The (101̄7) facet of YTa₂C₃ (R3m, No. 160) was studied in ML-BEEF-vdW, on RPBE's structures, where its E_ads of CO (BEEF-vdW) equals -1.52 eV.
Within ML-r²SCAN with hybrid band edges, the 1L WS₂/a-Sc₀.₇Ir₀.₃O₁.₆₅ interface (remark: a learned potential made the glass; this method failed a lab check) is found to have a conduction-band offset ΔE_c (insulator relative to the semiconductor) of 1.43 eV.
Within ML-r²SCAN+rVV10, amorphous Sn83Si17 oxide (remark: a learned potential made the glass) is found to have an E of 111 GPa.
The (401̄) facet of holmium sesquiselenide (C2/m, No. 12) (from the bulk band edges) was studied in ML-r²SCAN+rVV10 (remark: 4f levels left out), where its E_vac − E_VBM equals 5.68 eV.